Surrogate-model predictions for known or invented materials (not calculations).

[ML-r2SCAN+rVV10 with HSE06 band edges] monolayer arsenene/Pd(111) interface (remark: this method failed a lab check): Ec − EF at the interface = 1.0 eV
[ML-r2SCAN+rVV10 with HSE06 band edges] monolayer PbI2/Os(0001) interface (remark: this method failed a lab check): Ec − EF at the interface = 0.2 eV
[ML-r2SCAN+rVV10 with HSE06 band edges] monolayer SnO/Hf(10-10) interface (remark: this method failed a lab check): Ec − EF at the interface = 1.9 eV
[ML-r2SCAN+rVV10 with HSE06 band edges] monolayer antimonene on Co(0001) (remark: this method failed a lab check): Ec − EF at the interface = 0.8 eV